Estimates, from a fitted model

For each compound: ML-estimated Debye characteristic temperature [K]; ML-estimated formation enthalpy per atom [eV/atom]; ML-estimated atomic volume Ω [Å³ per atom]
CaAl$_{2}$Pd is 350, -0.68, 19.51
CoPSn (#189) is 390, -0.30, 15.75
Ba$_{2}$SrMoS$_{6}$ is 220, -1.68, 26.3
Pr2Ir2S7 is 310, -1.35, 19.46
LuPdNi2 is 300, -0.54, 14.83
chromium dinitride (CrN$_{2}$) is 1000, -0.38, 7.92
Y$_{3}$FeO$_{4}$F$_{4}$ is 450, -3.68, 12.70
HoPt$_{2}$Pb$_{7}$ is 140, -0.34, 25.6
Na$_{0.6}$Ca$_{0.4}$Cu$_{3}$Ru$_{4}$O$_{12}$ is 530, -1.19, 10.14
Pr$_{26}$Fe$_{8}$In$_{9}$ is 180, -0.32, 28.3
NdMnGe3B4 is 490, -0.42, 12.82
Ti$_{10}$Nb$_{5}$Sn$_{4}$Te$_{2}$Se$_{2}$ is 320, -0.63, 18.44
Nd$_{3}$Ni$_{4}$Si$_{13}$ is 470, -0.57, 16.34
Na2SrGeSe4 is 210, -1.25, 26.2
MgGeO$_{2}$ is 440, -2.19, 13.58
Ag$_{2}$H$_{6}$Rh is 270, 0.08, 8.64